Estimates for ideal, clean interfaces

compound  theory  remark  work of separation [J/m²]
Ni3Sn4(100) [C2/m]/Ta(100) [Im-3m]  ML-predicted r2SCAN+rVV10  -  4.06
AgCoO2(0001) [P63/mmc]/AlF3(01-12) [R-3c]  ML-predicted r2SCAN+rVV10  -  0.42
Pnnm NiSb2(010) on Pm-3m LaZn(110)  ML-predicted r2SCAN+rVV10  -  2.27
ZnWO4(010) [P2/c]/CaZn2P2(0001) [P-3m1]  ML-predicted r2SCAN+rVV10  -  0.52
Co2MnGe(110) [Fm-3m]/Si3N4(10-10) [P63/m]  ML-predicted r2SCAN+rVV10  this method failed a lab check: work of separation  2.55
CoB(001) [Pnma]/ZrSiSe(001) [P4/nmm]  ML-predicted r2SCAN+rVV10  -  1.25
TiAl3(112) [I4/mmm]/NiGe(011) [Pnma]  ML-predicted r2SCAN+rVV10  -  2.22
Ca(111) on B-ended YB2(0001) (aluminium diboride structure)  ML-predicted r2SCAN+rVV10  this method has passed no lab check, and failed one on pairs that react  3.76
Fe(110) [Im-3m]/Zr(0001) [P63/mmc]  ML-predicted r2SCAN+rVV10  -  4.44
CoSn2(101) [I4/mcm]/Sn(110) [I41/amd]  ML-predicted r2SCAN+rVV10  -  1.53
Pm-3m UO3(100) on Fd-3m Ge(110)  ML-predicted r2SCAN+rVV10  -  1.03
Cu2GeTe3(010) [Imm2]/HfH2(101) [I4/mmm]  ML-predicted r2SCAN+rVV10  -  1.28
Pnma PdGe(101) on P4/nmm TaMoN(001)  ML-predicted r2SCAN+rVV10  -  1.59
Ta(110) [Im-3m]/ZrGe(001) [Pnma]  ML-predicted r2SCAN+rVV10  -  3.64
R-3m Pt2Te3(0001) on P4/mmm K2PdCl4(100)  ML-predicted r2SCAN+rVV10  this method failed a lab check: work of separation  0.18
Zr5Ge3(10-10) [P63/mcm]/Ca4Sb2O(001) [I4/mmm]  ML-predicted r2SCAN+rVV10  this method failed a lab check: work of separation  1.61
NbN(10-10) [P-6m2]/Sm2O2Te(101) [I4/mmm]  ML-predicted r2SCAN+rVV10  this method failed a lab check: work of separation  0.95
Na(110) [Im-3m]/LaZn5(0001) [P6/mmm]  ML-predicted r2SCAN+rVV10  -  1.23
I-42d AgAlSe2(101) on P63/mmc InSe(0001)  ML-predicted r2SCAN+rVV10  -  0.2
P63/mmc Ti2InN(0001) on Pm-3m VRh3(111)  ML-predicted r2SCAN+rVV10  -  5.5
CrO2(100) [P42/mnm]/BaAgP(10-10) [P63/mmc]  ML-predicted r2SCAN+rVV10  this method failed a lab check: work of separation  1.36
ZrS2(0001) [P-3m1]/Rb2S3(110) [Cmc21]  ML-predicted r2SCAN+rVV10  -  0.32
Sr3GeO(100) [Pnma]/K2SnCl6(110) [Fm-3m]  ML-predicted r2SCAN+rVV10  -  1.42
Pbam Y4C5(100) on P-1 Fe3Al2Si3(001)  ML-predicted r2SCAN+rVV10  this method failed a lab check: work of separation  2.43
Cu3Ge(001) [Pmmn]/LaNbO4(010) [C2/c]  ML-predicted r2SCAN+rVV10  this method failed a lab check: work of separation  0.68
ScPt3(100) [Pm-3m]/ScNiSb(100) [F-43m]  ML-predicted r2SCAN+rVV10  this method failed a lab check: work of separation  3.37
P63/mmc CuAlO2(10-10) on C2/m HgCdO2(11-1)  ML-predicted r2SCAN+rVV10  -  0.78
VB(001) [Cmcm]/NbN(10-11) [P-6m2]  ML-predicted r2SCAN+rVV10  -  7.13
Bi(01-12) [R-3m]/HfSi(210) [Pnma]  ML-predicted r2SCAN+rVV10  -  1.28
MgCu2(111) [Fd-3m]/WC(11-20) [P-6m2]  ML-predicted r2SCAN+rVV10  -  3.4
P63mc ZnO(10-10) on Pca21 HfO2(100)  ML-predicted r2SCAN+rVV10  -  1.76
Fe4N(111) [Pm-3m]/CoPt(100) [P4/mmm]  ML-predicted r2SCAN+rVV10  -  4.86